Estimates for ideal, clean interfaces

ML-estimated r2SCAN+rVV10 gives Re(0001) on YB-ended YB2(11−21) (aluminium diboride structure) (remark: this method has passed no lab check, and failed one on pairs that react) a work of separation (WoS) of 4.28 J/m^2.
ML-estimated r2SCAN+rVV10 gives TiC(100) [Fm-3m] deposited on ZrSi2(010) [Cmcm] a work of interfacial separation of 2.69 J/m^2.
ML-estimated r2SCAN+rVV10 predicts that TaIr3(110) [Pm-3m] deposited on CoAl(100) [Pm-3m] has a work of interfacial separation of 6.45 J/m^2.
ML-estimated r2SCAN+rVV10 gives Zn(10-10) [P6_3/mmc] deposited on CaMg2N2(0001) [P-3m1] (remark: this method failed a lab check: work of separation) a work of interfacial separation of 1.01 J/m^2.
ML-estimated r2SCAN+rVV10 gives P63mc ZnO(11-20) on P4/nmm TmOI(001) a work of interfacial separation of 0.46 J/m^2.
ML-estimated r2SCAN+rVV10 gives ZnGa2O4(100) [Fd-3m] deposited on KErS2(10-14) [R-3m] a work of interfacial separation of 1.14 J/m^2.
ML-estimated r2SCAN+rVV10 predicts that Pd(111) on Ta-ended TaN(10−12) (tungsten carbide structure) (remark: this method has passed no lab check, and failed one on pairs that react) has a work of separation (WoS) of 4.86 J/m^2.
ML-estimated r2SCAN+rVV10 gives TmOI(001) [P4/nmm] deposited on Ba2MgWO6(110) [Fm-3m] a work of interfacial separation of 0.32 J/m^2.
ML-estimated r2SCAN+rVV10 gives FeNi(001) [P4/mmm] deposited on Nb3Te4(10-10) [P6_3/m] a work of interfacial separation of 1.95 J/m^2.
ML-estimated r2SCAN+rVV10 predicts that P42/mnm MoO2(100) on Pm-3m NdZn(100) has a work of interfacial separation of 2.66 J/m^2.
ML-estimated r2SCAN+rVV10 predicts that Y2BiO2(101) [I4/mmm] deposited on Pt(111) [Fm-3m] has a work of interfacial separation of 2.19 J/m^2.
ML-estimated r2SCAN+rVV10 predicts that HfGeO4(001) [I4_1/a] deposited on ZrO2(110) [Pca2_1] has a work of interfacial separation of 2.09 J/m^2.
ML-estimated r2SCAN+rVV10 predicts that SrMg2N2(10-11) [P-3m1] deposited on C(100) [Fd-3m] has a work of interfacial separation of 1.17 J/m^2.
ML-estimated r2SCAN+rVV10 gives NiAl(110) [Pm-3m] deposited on CuAl2(101) [I4/mcm] a work of interfacial separation of 2.97 J/m^2.
ML-estimated r2SCAN+rVV10 gives V(110) deposited on LaAlO3(10−14) (rhombohedral perovskite type) (remark: this method failed a lab check: a work of adhesion's change between two substrates) a work of separation (WoS) of 2.37 J/m^2.
ML-estimated r2SCAN+rVV10 predicts that HfGeO4(112) [I4_1/a] deposited on ZrO2(111) [Fm-3m] has a work of interfacial separation of 2.99 J/m^2.